Estimated by a model fitted to DFT

Crystal & Functional & Remark & Work of separation [J/m²] \\
\hline
orthorhombic Ni$_{3}$B (010)/hexagonal TaGe$_{2}$ (0001) & estimated r2SCAN+rVV10 & - & 4.7 \\
C2/m Sr2Ru3O10(100) on I41md TaP(001) & estimated r2SCAN+rVV10 & - & 4 \\
cubic Cu (100)/tetragonal NiSi$_{3}$P$_{4}$ (102) & estimated r2SCAN+rVV10 & this method failed a lab check: work of separation & 2.2 \\
I4/mmm HfH2(112) on P213 RuGe(100) & estimated r2SCAN+rVV10 & this method failed a lab check: work of separation & 3.4 \\